Estimates from a network trained on simulations for real and hypothetical materials (not first-principles results)

We ran ML-DFT (r2SCAN) on Sr5Ti3F22 (P21212, no. 18) and found that its static k value is 10.3.
We ran ML-DFT (r2SCAN) on Li2SiTeS2 (Cmc21, no. 36) and found that its static k value is 7.5.
We ran ML-DFT (r2SCAN) on Ca3Y4ZnAg4Se12 (P21/m) and found that its static k value is 18.3.
When BeCO3 (P4122, no. 91) is calculated with ML-DFT (r2SCAN), the static k value is 4.34.
When Tb12FeO20 (I222, no. 23) is calculated with ML-r2SCAN+U and HSE06, the static k value is 15.6.
We ran ML-DFT (r2SCAN) on Ag2Cr2O7 (P-1, no. 2) and found that its static k value is 10.6.
We ran ML-r2SCAN+U and HSE06 on MnTaNbO6 (P21212) and found that its static k value is 29.8.
We ran ML-r2SCAN+U, with HSE06's ε∞ on MnTi2O5 (Pbam, no. 55) and found that its static k value is 38.3.